Estimates from a network trained on simulations for known or invented materials.

[ML-r2SCAN and HSE06] Dy2MoO6 (P2/c): electronic permittivity = 4.51
[ML-r2SCAN and r2SCAN+rVV10] orthorhombic BiInMg6Y2S12 (No. 39): electronic permittivity = 6.16